crystal, symmetry, system, functional, remark, (+/0) charge transition level above the VBM [eV]
Ba4H6O, P63mc, interstitial H, ML-DD-RSH-CAM, further charges may be stable, 3.40
BaZrF6, Cmme, S_F center, ML-r2SCAN with HSE06 band edges, further charges may be stable, 4.16
C15H16O5, P-1, O_H center, ML-HSE, further charges may be stable, 1.52
Ra2CdAs2, Cmc21, V_As center, ML-r2SCAN+rVV10 with HSE06 band edges, further charges may be stable, 0.84
Na3Pb2US6, C2/m, As_S center, ML-HSE, further charges may be stable, 0.51
K2UO4, I4/mmm, interstitial H, ML-r2SCAN with HSE06 band edges, further charges may be stable, 2.46
MoS2, R3m, Co_Mo center, ML-r2SCAN+rVV10 with HSE06 band edges, further charges may be stable, 0.11
AcLa6As4N3, C2, N_i center, ML-HSE, further charges may be stable, 0.45
Na3BS3, Pnma, Cr_Na center, ML-r2SCAN with HSE06 band edges, further charges may be stable, 2.00
ordered Mg0.125Cd0.875O, P3m1, Cd_i center, ML-HSE, further charges may be stable, 1.43
Ba2Y2O5, C2/m, F on O's site, ML-HSE, further charges may be stable, 4.39
CaO2, C2/c, F_O center, ML-DD-RSH-CAM, further charges may be stable, 2.43